Estimates for ideal, clean interfaces

{"formula": "CsCl-type YbIn (100) grown on orthorhombic Ge2ON2 (110)", "xc": "estimated r2SCAN+rVV10", "remark": "this method failed a lab check: work of separation", "work of separation [J/m²]": 2.91}
{"formula": "Fm-3m Cu(111) on R-3m CsICl2(11-20)", "xc": "estimated r2SCAN+rVV10", "remark": "this method failed a lab check: work of separation", "work of separation [J/m²]": 1.37}
{"formula": "Cmcm ZrSi2(001) on P-3m1 Tm2O2S(01-11)", "xc": "estimated r2SCAN+rVV10", "remark": "this method failed a lab check: work of separation", "work of separation [J/m²]": 1.69}
{"formula": "orthorhombic PbZrO3 (001) grown on cubic GaSb (100)", "xc": "estimated r2SCAN+rVV10", "work of separation [J/m²]": 1.09}